Estimated by a model fitted to DFT

crystal & space group & system & method & remark & result \\
\hline
polar orthorhombic HfO2 & - & Lu_Hf-V_O pair & surrogate HSE06 & shallow levels aren't counted & position of the -1/-3 level above the VBM 5.5 eV \\
hafnon, HfSiO4 & - & +1 state of Mo interstitial & ML-predicted r2SCAN & - & migration enthalpy 1 eV \\
α-Al2O3 & - & substitutional Ta on the Al site next to an extra O atom between lattice sites & ML-HSE06 & shallow levels aren't counted & 0/-1 level, VBM-referenced 5.89 eV \\
zinc-blende GaAs & - & C on Ga's site next to Cu on Ga's site & surrogate HSE06 & - & binding energy of the neutral pair 1.65 eV \\
diamond cubic Si & - & complex of substitutional Cr on the Si sublattice and a Si atom at an interstitial site & estimated HSE06 & - & binding energy (positive if they attract) (between neutral defects) 1.81 eV \\
bixbyite Y2O3 & - & Be_Y-Ca_Y complex & ML-predicted HSE06 & - & fixed-charge binding energy (q = 0) 0.77 eV \\
GaN & P63mc & B_i, q = -1, wurtzite & surrogate r2SCAN & - & migration barrier 1.82 eV \\
quartz-type GeO2 & - & vacancy left by a missing O atom paired with the Se_O substitutional defect at nearest-neighbour distance & ML-predicted HSE06 & shallow levels aren't counted & (+2/0) level measured from the valence band maximum 2.64 eV \\
4H-carborundum & P6$_{3}$mc & defect pair of Si-site vanadium and Si-site Sn & estimated HSE06 & - & association energy (positive if bound) for Sn$_{\mathrm{Si}}^{0}$ + vanadium$_{\mathrm{Si}}^{0}$ -> (Sn$_{\mathrm{Si}}$-vanadium$_{\mathrm{Si}}$)$^{0}$ 0.09 eV \\
α-quartz SiO2 & - & 1NN complex of the F-on-O substitution with an interstitial K atom & ML-predicted HSE06 & - & binding energy for F_O(+1) + K_i(+1) → F_O–K_i(+2) -0.86 eV \\
bixbyite In2O3 & Ia-3 & Sr_In-H_i complex & ML-HSE06 & shallow levels aren't counted & transition level above valence band (+1/0) 0.35 eV \\
monoclinic ZrO2 & - & mobile interstitial Se, q = -2 & ML-r2SCAN & - & migration barrier 2.1 eV \\